1. amorphous Si0.43Al0.23Zr0.17B0.17O0.59N0.81: ML-r2SCAN (remark: a learned potential made the glass) zero-frequency dielectric constant 10.2
2. In2OSeS (P1), (100) surface: ML-r2SCAN+rVV10 IP 6.24 eV
3. K2Ba2Pt (R-3m): ML-r2SCAN ΔHf -0.36 eV/atom
4. HfRh3 on GaN(000-1): ML-r2SCAN interface energy per unit area 1.36 J/m2
5. amorphous Sr40Si37Al12Sc11 oxide: ML-r2SCAN (remark: a learned potential made the glass) formation energy per atom (ΔEf) -3.23 eV/atom
6. In12GeO20 (I23), (100) surface, from the bulk band edges: ML-HSE06 IP 7.13 eV
7. ruthenium barium arsenide RuBa15As16 (I-43m, no. 217): ML-r2SCAN+rVV10 bulk modulus B 40.0 GPa
8. RbCOI3 (P21/c), (10-2) surface: ML-r2SCAN+rVV10 IP 6.11 eV
9. amorphous SiO2–HfO2 dielectric stack incorporating a layer of Ta–Be–O with cation fractions of 75% Ta and 25% Be: ML-r2SCAN (remark: a learned potential made the glass; this method failed a lab check; the HfO2 is largely crystalline) threshold voltage shift -0.067 V
10. rubidium lithium hydride RbLi4H5 (C2/m, no. 12): ML-r2SCAN effective mass of electrons 0.62 m_0
11. Ti3SiC2 in contact with ZnS (110): ML-r2SCAN interface energy per unit area -1.43 J/m2
12. CuMg(SO4)2 (P2_1/c, no. 14), at a temperature of 300 K: ML-r2SCAN monoisotopic lattice thermal conductivity 4.2 W/m-K
13. Mg5MnS6 (C2/m), (51-1) surface: ML-r2SCAN specific surface energy 0.54 J/m2
14. amorphous Si43Ta29Zr28 oxide: ML-r2SCAN with HSE06's shift (remark: a learned potential made the glass; this method failed a lab check) estimated Tauc-plot optical bandgap 5.18 eV
15. MnRh2 (P42/mmc): ML-r2SCAN, quasi-harmonic to first order mean linear thermal expansion coefficient at 300 K from r2SCAN 10.3 ppm/K
16. Rb2ScSnSb5S12 (P-3, no. 147): ML-r2SCAN+rVV10 effective mass of electrons 0.59 m_0